All results below come from a machine-learned surrogate that estimates what the named method would give; none is a calculation or measurement. Some random noise has been added.

Surrogate r2SCAN predicts the segregation energy (final minus initial energy as the dopant leaves the semiconductor interior for the best interface site) for Sb on the Ge sublattice at the interface between Y3Si5 and Ge(110) (remark: an idealized interface) to be about -1.61 eV.
Density functional theory with surrogate HSE06 puts the neutral-state binding energy for SiGe, ordered as zinc blende (the real alloy is random) with Ba occupying one Si site sitting right next to a single Co interstitial at 2.1 eV.
If surrogate r2SCAN+rVV10 is used for Sb(0001) on B-ended ZrB2(0001) (aluminium diboride structure) with 11.5 atoms/nm² of Ti where the two meet (remark: this method has passed no lab check, and failed one on pairs that react), the resulting relaxed work of separation (cost per unit area of detaching the film, with the impurity on the more favourable face) is about 3.89 J/m2.
The relaxed work of separation for bismite-type Bi2O3(010) coated with Ir(001), with 2.5 atoms of F per square nanometre at the boundary (remark: not checked against measurements), according to surrogate r2SCAN, is 0.77 J/m2.
In the surrogate r2SCAN+rVV10 description of an interface holding 8.8e14 atoms/cm² of Cl between Ru(0001) and Ga-ended 211 MAX-type Ti2GaC(0001) (remark: this method has passed no lab check, and failed one on pairs that react), the relaxed work of separation (cost per unit area of detaching the film, with the impurity on the more favourable face) is 0.9 J/m².
Surrogate r2SCAN+rVV10 | a layer of Sn(100) on a substrate of rock salt-type BaO(001) with 9.9e14 atoms/cm² of F sandwiched between them (remark: this method failed a lab check: a work of adhesion's change between two substrates) | work of separation after relaxation | about 1.4 J/m²
Within surrogate HSE06, the pair binding energy for a single Si atom replacing Ti as a nearest neighbour of Si at a site normally held by O in SrTiO3 (I4/mcm) (remark: all defects neutral) comes to about 1.62 eV.
Surrogate HSE06 puts the pairing energy (isolated neutral defects minus neutral pair, positive if bound) for the 1NN complex of the Ni_i defect with C on a host lattice site in germanium at 0.33 eV.
What does surrogate HSE06 give for the complex binding energy (sum of the two neutral formation energies minus that of the neutral pair) of Mg at a site normally held by B and Cu occupying one B site in adjacent positions in the cubic BN lattice? 0.5 eV.
